Machine-learning estimates, not calculations

GaSb (gallium antimonide), migration of the Si interstitial, charge state +2
functional: surrogate DFT-r2SCAN
migration barrier: 0.93 eV

wurtzite BeO, vacancy-mediated W diffusion on the Be sublattice, charge state +2
functional: estimated DFT-r2SCAN
migration barrier: 2.96 eV

ZnTe (zinc telluride), vacancy-mediated Ge diffusion on the Zn sublattice, charge state 0
functional: surrogate DFT-r2SCAN
migration barrier: 1.74 eV

TiN (titanium nitride), vacancy-mediated Ag diffusion on the N sublattice
functional: ML-predicted DFT-r2SCAN
migration barrier: 3.52 eV

CdTe (cadmium telluride), migration of the In interstitial, charge state +3
functional: ML-DFT-r2SCAN
migration barrier: 1.1 eV

Si2N2O [Cmc21], Te migration by the vacancy mechanism, orthorhombic, on N's site, paired with a vacancy of N, charge +2
functional: estimated DFT-HSE06
migration barrier: 4.63 eV

orthorhombic NiSi, vacancy-mediated S diffusion on the Si sublattice
functional: estimated DFT-r2SCAN
migration barrier: 1.41 eV

AlAs (aluminum arsenide), migration of the Br interstitial, charge state +1
functional: ML-estimated DFT-r2SCAN
migration barrier: 1.33 eV